Estimates, from a fitted model

ML-estimated c lattice parameter [nm]
Rb₀.₈Tl₀.₂BiF₆ (R3̄, No. 148): 1.12
MgFe3Pt4 (P4/mmm): 0.51
Na₂ICl₆ (P4₂/mnm, No. 136): 1.42
GaOBi (P6₃mc, No. 186): 1.10
C₂Br₂O₃ (R3̄, No. 148): 0.92
ZrAuMg (P6̄m2, No. 187): 0.437
CeGa (P4/mmm): 0.60
LaIrIn (P6̄2m, No. 189): 0.422